Estimates only: a machine-learned model predicted what each named method would give, and no value below is a calculation or measurement. Some random noise has been added.

Next is Sc2O3 with Li at an interstitial site sitting right next to one Zr atom in an interstitial position (remark: all defects neutral), where surrogate HSE06 puts the pair binding energy at about 0.2 eV.
For the Ni(111)/TaN(001) (rock salt structure) stack with 1/3 ML of B between the layers (remark: not checked against measurements), surrogate r2SCAN gives the relaxed film-substrate work of separation as 3.6 J/m².
Note on AlPO4(10-12) (berlinite structure) coated with Pb(111), with 1.00 ML of B at the boundary (remark: this method failed a lab check: a work of adhesion's change between two substrates): work of separation with surrogate r2SCAN+rVV10 is 0.17 J/m².
In this work, the neutral-pair binding energy (positive when the pair is more stable than its separate neutral parts) for substitutional Sn on the Mo site with an empty S lattice site as its nearest neighbour in bulk 2H-MoS2 at the surrogate HSE06 level is 1.8 eV.
With the surrogate r2SCAN functional, the bulk-to-interface segregation energy for the ErAu/Si(111) heterointerface hosting Ge on a host lattice site (remark: an idealized interface) works out to -0.1 eV.
The table lists the surrogate r2SCAN interface segregation energy (lowest-energy interface site minus semiconductor bulk site) for one S atom in an interstitial position at the junction of Sb and Si(111) (remark: an idealized interface) as -3.0 eV.
For the neutral-pair binding energy of one Ta atom in place of a host Si atom as a nearest neighbour of the Sb-on-Hf substitution in HfSiO4 (I41/amd), surrogate HSE06 yields about 1.01 eV.
The surrogate HSE06 prediction for the binding energy (cost of moving the two defects far apart, all species neutral) of germanium with interstitial O sitting right next to one N atom in place of a host Ge atom is about 1.4 eV.
With surrogate HSE06, the binding energy (drop in energy from two distant neutral defects to one neutral pair) for the nearest-neighbour pair of P on a host lattice site and a single Sr atom replacing Si in silicon is 1.93 eV.
With the surrogate HSE06 functional, the binding energy (energy released when two neutral defects form a neutral pair) for Si (Fd-3m) with one Hf atom in place of a host Si atom sitting right next to an extra C atom between lattice sites works out to 2.33 eV.
When one Nb atom in an interstitial position with O on a host lattice site as its nearest neighbour in germanium is treated with surrogate HSE06, the neutral-state binding energy is about 3.3 eV.
System: vanadium at an interstitial site at the junction of Yb3Ge5 and SiGe(001) (remark: an idealized interface); functional: surrogate r2SCAN; interface segregation energy (lowest-energy interface site minus semiconductor bulk site): -1.5 eV.
Modelling substitutional S on the Si site located at the Si(001)/amorphous Sc0.9Hf0.1O1.55 boundary (remark: an idealized interface; a learned potential made the glass) with surrogate r2SCAN, one finds that the interface segregation energy is about -1.2 eV.
